Machine-learning estimates, not calculations

With ML-estimated HSE, we obtain for Lu on Hf's site next to Zr on Hf's site in HfO2 (Pca21) an association energy for (Lu_Hf-Zr_Hf)⁰ from Lu_Hf⁰ + Zr_Hf⁰ (positive = bound) of -0.01 eV.